Formula; Space group; Case; Method; Remark; Result
Ca9V3Sn8Rh12; Cm; -; ML-DFT-PBEsol; -; bulk modulus B 93 GPa
monoclinic CdAg2GeTe3Se; Cm; aluminum incorporated on the germanium sublattice (AlGe); ML-r2SCAN+rVV10 with HSE06 band edges; further charges may be stable; ε(0/1−) − Ev 0.0 eV
amorphous GaLaO3 on monolayer MoTe2; -; -; ML-r2SCAN with hybrid band edges; "a learned potential made the glass; this method failed a lab check"; conduction band offset ΔEc (positive if lower in MoTe2) 2.1 eV
Ba15Cu8ScO24; P1; -; ML-r2SCAN+U; -; electron effective mass 6 m₀
Pd12(NH2)12BrF11; Cm; -; ML-DFT-r2SCAN; -; E_f -0.7 eV/atom
monoclinic U2K5O4F9; C2/c; -; ML-DFT-r2SCAN; -; bulk modulus B 33 GPa
junction between AlGaSb (Al fraction 0.125) and InGaSb (In fraction 0.1875) on a (001) InP substrate; -; -; ML-HSE06 + SOC; this method failed a lab check; conduction band offset ΔEc (positive if lower in Al0.125Ga0.875Sb) -0.2 eV
amorphous Zr56Y31Al13 oxide; -; -; ML-r2SCAN+rVV10; a learned potential made the glass; mass density (ρ) 5.2 g cm⁻³
amorphous Ga41Ge26Sn17Si16 oxide; -; -; ML-r2SCAN+rVV10; a learned potential made the glass; energy of formation -2.0 eV/atom
Er5Ga3/BeTe(001) stack; -; -; ML-DFT-r2SCAN; -; interfacial energy -0.7 J m-2
orthorhombic SnInAgSe4; Imma; -; ML-r2SCAN+rVV10; -; electron effective mass 0.11 m₀
amorphous silicon-carbon-hydrogen (31 at.% Si, 49 at.% C and 20 at.% H, 2.336 g/cc); -; -; ML-r2SCAN+rVV10; a learned potential made the glass; energy of formation 0.2 eV/atom